Machine-learning estimates, not calculations

rutile SnO2 (#136), Li_Sn-Sr_Sn
functional: ML-predicted HSE06
remark: shallow levels aren't counted
acceptor ionization energy (0/−): 1.2 eV

ordered Hf0.5Zr0.5O2 (#7), Ag_Zr-Zn_Hf, ordered alloy structure
functional: ML-HSE06
remark: shallow levels aren't counted
transition level ε(−/2−) measured from the VBM: 1.3 eV

bixbyite In2O3 (#206), P_In-Si_In
functional: estimated HSE06
remark: shallow levels aren't counted
transition level ε(3+/+) measured from the VBM: 2.37 eV

wurtzite AlN (#186), C_N-Fe_Al
functional: ML-predicted HSE06
remark: shallow levels aren't counted
transition level ε(+/0) measured from the VBM: 0.7 eV

monoclinic ZrO2 (P21/c), Cl on O's site next to interstitial C
functional: ML-estimated HSE06
remark: shallow levels aren't counted
transition level ε(5+/2+) measured from the VBM: 2.68 eV

hexagonal La2O3 (P-3m1), C on La's site next to interstitial Li
functional: estimated HSE06
remark: shallow levels aren't counted
transition level ε(4+/3+) measured from the VBM: 0.31 eV

monoclinic HfO2 (#14), C_Hf-W_Hf
functional: ML-estimated HSE06
remark: shallow levels aren't counted
transition level ε(−/2−) measured from the VBM: 4.28 eV

zircon-type HfSiO4, Nb_Hf-Y_Hf
functional: ML-estimated HSE06
remark: shallow levels aren't counted
acceptor ionization energy (0/−): 4.06 eV

zinc-blende InP, Cu_In-Sn_In
functional: surrogate HSE06
remark: shallow levels aren't counted
transition level ε(+/0) measured from the VBM: 0.01 eV

anatase (TiO2), C_Ti-F_i
functional: estimated HSE06
remark: shallow levels aren't counted
transition level ε(+/0) measured from the VBM: 0.93 eV

C (Fd-3m), P on C's site next to Pt on C's site
functional: ML-predicted HSE06
remark: shallow levels aren't counted
acceptor ionization energy (0/−): 2.99 eV

ZnGaInO4 (#10), complex formed by a Sn dopant on a Zn site and vanadium at an interstitial site, ordered alloy structure
functional: ML-predicted HSE06
remark: shallow levels aren't counted
transition level ε(2+/+) measured from the VBM: 2.56 eV

rhombohedral AlLaO3 (#167), Si_La-Cu_i
functional: ML-estimated HSE06
remark: shallow levels aren't counted
transition level ε(3+/2+) measured from the VBM: 2.09 eV

low quartz (SiO2), As_O-Nb_Si
functional: ML-predicted HSE06
remark: shallow levels aren't counted
acceptor ionization energy (0/−): 6 eV

wurtzite ZnO, F_O-Ni_i
functional: ML-predicted HSE06
remark: shallow levels aren't counted
transition level ε(2+/+) measured from the VBM: 1.58 eV

4H-SiC, C_i-Cr_i
functional: ML-HSE06
remark: shallow levels aren't counted
acceptor ionization energy (0/−): 2.82 eV

wurtzite BeO, B_Be-N_i
functional: ML-predicted HSE06
remark: shallow levels aren't counted
transition level ε(2−/4−) measured from the VBM: 8.74 eV

ZnTe (F-43m), Al on Zn's site next to Mo on Zn's site
functional: ML-HSE06
remark: shallow levels aren't counted
transition level ε(+/0) measured from the VBM: 1.66 eV

diamond cubic Si, Au_Si-Cl_i
functional: ML-estimated HSE06
remark: shallow levels aren't counted
acceptor ionization energy (0/−): 0.88 eV

wurtzite GaN, Fe_i-H_i
functional: surrogate HSE06
remark: shallow levels aren't counted
transition level ε(3+/2+) measured from the VBM: 0.39 eV

corundum (Al2O3), La_Al-Re_Al
functional: ML-estimated HSE06
remark: shallow levels aren't counted
transition level ε(2+/+) measured from the VBM: 2.99 eV

zinc-blende GaSb, As_Ga-H_i
functional: estimated HSE06
remark: shallow levels aren't counted
transition level ε(+/−) measured from the VBM: 0.74 eV

C-type Y2O3, Nb_Y-V_O
functional: ML-estimated HSE06
remark: shallow levels aren't counted
transition level ε(2+/+) measured from the VBM: 3.7 eV

CaF2 (#225), Zn_Ca-Co_i
functional: ML-estimated HSE06
remark: shallow levels aren't counted
transition level ε(2−/3−) measured from the VBM: 9.17 eV